Estimates, from a fitted model

# ML-estimated mean atomic volume [Å³/atom]; ML-estimated rigidity modulus [GPa]; ML-estimated coefficient of thermal conductivity [W m⁻¹ K⁻¹]; ML-estimated highest Γ-point phonon frequency [cm⁻¹]
MoB$_{1.92}$C$_{0.08}$ 8.7, 191, 57, 933
RhS 14.8, 67, 15.0, 365
N$_{2}$H$_{8}$NaCrBr$_{6}$ 17.0, 7.9, 0.99, 2141
Zr$_{0.7}$Nb$_{2.3}$S$_{4}$ 18.4, 61, 2.86, 413
Co$_{3}$Rb$_{2}$H$_{4}$S$_{3}$O$_{16}$ 11.7, 24.8, 2.00, 2447
tetragonal CdTm$_{2}$Si$_{2}$ [P4/mbm] 21, 61, 17.2, 348
hexagonal LuSi$_{2}$Ru$_{3}$ [P6/mmm] 15.3, 93, 14.4, 443
Ca2YReO6 12.8, 67, 2.89, 759